Approximate values: calculated results with some random noise added.

With approximate r2SCAN meta-GGA, the charge-state transition level (0/−2) referenced to the VBM for the vacancy–vacancy complex (Va$_\text{O}$–Va$_\text{O}$) in ordered Hf$_{0.5}$Zr$_{0.5}$O$_2$ (No. 7, modeled as an ordered alloy) is 4.5 eV.
The approximate r2SCAN meta-GGA value of the charge-state transition level (−2/−3) referenced to the VBM for B on N's site next to a vacancy of N in h-BN (P63/mmc) (remark: B_N–v_N(-2) has rearranged away from the named sites; B_N–v_N(-3) has rearranged away from the named sites; B_N–v_N(-3) may not be converged; at or just beyond a band edge in HSE06) is about 5.1 eV.
Approximate r2SCAN meta-GGA puts the charge-state transition level (+4/+2) referenced to the VBM for the vacancy–vacancy complex (Va$_\text{O}$–Va$_\text{O}$) in alpha-beryllium monoxide (remark: v_O–v_O(+4) may not be converged) at 2.06 eV.
According to approximate r2SCAN meta-GGA, the charge-state transition level (0/−2) referenced to the VBM for Ge on Si's site next to Ge on Si's site in β-Si3N4 (P63/m) equals 3.93 eV.
We consider the P–vacancy complex (P$_\text{Si}$–Va$_\text{O}$) in alpha-quartz silicon(IV) oxide (remark: the host may rearrange around P_Si–v_O(+2)), for which the approximate PBE0 charge-state transition level (+2/+1) referenced to the VBM is about 1.23 eV.
The approximate HSE06 hybrid DFT charge-state transition level (+2/+1) referenced to the VBM for the Hf–La complex (Hf$_\text{Al}$–La$_\text{Al}$) in sapphire (aluminum(III) oxide) is about 0.63 eV.
In this work, the charge-state transition level (+1/−1) referenced to the VBM for the Ga–Si complex (Ga$_\text{Al}$–Si$_\text{Al}$) in w-aluminium nitride at the approximate r2SCAN meta-GGA level is about 5.39 eV.
Approximate HSE06 hybrid DFT puts the charge-state transition level (+1/0) referenced to the VBM for the Ga–La complex (Ga$_\text{Hf}$–La$_\text{Hf}$) in ordered Hf$_{0.5}$Zr$_{0.5}$O$_2$ (No. 7, modeled as an ordered alloy) (remark: the host may rearrange around Ga_Hf–La_Hf(+1); a lower state of Ga_Hf–La_Hf(+1) may be missing; the host may rearrange around Ga_Hf–La_Hf(0)) at about 0.34 eV.
For the Ta–vacancy complex (Ta$_\text{Mo}$–Va$_\text{Mo}$) in 2H-moly disulfide (No. 194), the charge-state transition level (−1/−2) referenced to the VBM at the approximate r2SCAN meta-GGA level of theory is about 0.39 eV.
For Ga on Si's site next to interstitial K in alpha-quartz SiO2 (P3221) (remark: the host may rearrange around Ga_Si–K_i(-2); some electrons of Ga_Si–K_i(-2) may be the host's own), the charge-state transition level (0/−2) referenced to the VBM expected from approximate r2SCAN meta-GGA is 6.34 eV.
The charge-state transition level (+1/−1) referenced to the VBM that approximate HSE06 hybrid DFT assigns to the As–Si complex (As$_\text{Si}$–Si$_\text{C}$) in 4H-carborundum (remark: As_Si–Si_C(+1) can rearrange into a lower defect; As_Si–Si_C can rearrange into a lower defect) is about 3.00 eV.
